# Machine-learning estimates for real and hypothetical materials (not calculations)

When Cd6Te3Se7S2 (P21/c) is calculated with ML-HSE06, the estimated band gap Eg is 1.49 eV.
We ran ML-r2SCAN with HSE06 band edges on Ni on H-terminated diamond(001) (remark: this method failed a lab check) and found that its electron injection barrier is 4.85 eV.
When CuPCl4 (#14) is calculated with ML-r2SCAN+rVV10, the me* is 2.29 m0.
We ran ML-r2SCAN on the ZrSi/GaN(0001) interface and found that its interfacial energy γ is 0.70 J/m².
We ran ML-HSE06 + SOC on InAs0.4375P0.5625/AlSb on InP(001) (remark: this method failed a lab check) and found that its VBO (first layer − the second layer) is -0.63 eV.
When a-Hf0.6Y0.4O1.8 is calculated with ML-r2SCAN+rVV10 (remark: a learned potential made the glass), the formation energy E_f is -3.77 eV per atom.
We ran ML-r2SCAN on Cu8GaAl2 (#12) and found that its shear modulus G is 51 GPa.
When I-42d CuAlSe2(101) on I41/amd HfSiO4(100) is calculated with ML-r2SCAN+rVV10 (remark: this method failed a lab check), the ideal work of separation (W_sep) is 0.75 J/m².
We ran ML-r2SCAN with HSE06 band edges on a Hf-on-Sr antisite in Sr3Hf5Mg2Si5O25 (#15) (remark: further charges may be stable) and found that its (0/+) charge transition level above the VBM is 5.75 eV.
We ran ML-r2SCAN on WMn3Ni12 (P4/mmm) and found that its intraband plasma frequency is 2.76 eV.
When Lu2NiSi6 (#65) is calculated with ML-r2SCAN, the estimated band gap Eg is 0.00 eV.
We ran ML-r2SCAN on a learned potential's paths on Ir vacancy migration in NiIr3 (#221) (path: the easiest) and found that its migration barrier Em is 1.99 eV.
When a substitutional N impurity at the Te site in SnGe7Te8 (#160) is calculated with ML-HSE06 (remark: further charges may be stable), the (−/0) charge transition level above the VBM is 0.00 eV.
When potassium cobalt trifluoride (#12) is calculated with ML-r2SCAN+U and HSE06, the static k value is 6.9.
We ran ML-r2SCAN on amorphous Co67Si33 oxide (remark: a learned potential made the glass) and found that its dielectric constant κ (static) is 8.9.
We ran ML-HSE06 on NiSbVO4 (C2/m) and found that its ε∞ is 5.38.